## Be₃Zn₄Se₇ (P6₃, No. 173)
ML-r²SCAN results
estimated band gap: 2.96 eV

## Cu₅Te₃ (Amm2, No. 38)
ML-r²SCAN+rVV10 results
estimated band gap: 0.00 eV